At the ML-r2SCAN+rVV10 level, SOF2 in Pca21 shows a first-order pressure coefficient of the electronic gap of -93 meV/GPa.

At the ML-DFT-r2SCAN level, La3WN5 (lanthanum tungsten nitride) in Pm-3n (T = 300 K) shows a lattice thermal conductivity including grain-boundary scattering (100 nm grains) of 2.7 W/(m·K).

At the ML-DFT-r2SCAN level, the Nb-Ni-Zn compound NbNiZn2 in P4mm shows a total solar absorptance of an opaque surface of 40 %.

According to ML-r2SCAN+rVV10, Na3GeAg in C2/m has an elastic constant C33 of 42 GPa.